Machine-learning estimates, not calculations

Within surrogate HSE06 hybrid DFT, Fe on In's site next to Mg on In's site in InGaZnO4 (P2/m) (an ordered alloy) (remark: shallow levels aren't counted) is found to have an E(+1/0) - E_VBM of 0.34 eV.
Within ML-HSE06 hybrid DFT, the boron–gallium complex (B_Ce–Ga_O) in fluorite CeO2 is found to have a binding energy Eb (positive if bound) for (B_Ce–Ga_O)^-2 formed from B_Ce^-1 + Ga_O^-1 of 1.95 eV.
The chlorine–sodium complex (Cl_O–Na_Zr) in monoclinic ZrO2 was studied in ML-predicted HSE06 hybrid DFT (remark: shallow levels aren't counted), where its E(+2/0) - E_VBM equals 0.76 eV.
Within ML-predicted HSE06 hybrid DFT, As on N's site next to Ti on Ga's site in wurtzite GaN (P63mc) (remark: shallow levels aren't counted) is found to have an E(+1/0) - E_VBM of 2.75 eV.
Within ML-estimated HSE06 hybrid DFT, the iron–lithium complex (Fe_i–Li_i) in InP (remark: shallow levels aren't counted) is found to have an E_CBM - E(+2/+1) of 0.72 eV.
Within estimated HSE06 hybrid DFT, the yttrium–vacancy complex (Y_Ga–Vac_As) in GaAs (remark: shallow levels aren't counted) is found to have an E(+1/−1) - E_VBM of 0.75 eV.
The vacancy–iron complex (Vac_O–Fe_i) in sapphire (Al2O3) was studied in estimated HSE06 hybrid DFT (remark: shallow levels aren't counted), where its E(+5/+4) - E_VBM equals 0.76 eV.
The aluminum–nickel complex (Al_Hf–Ni_i) in ferroelectric orthorhombic HfO2 was studied in ML-predicted HSE06 hybrid DFT, where its binding energy Eb (positive if bound) for Fermi level at the host's own trapped hole's level equals 1.21 eV.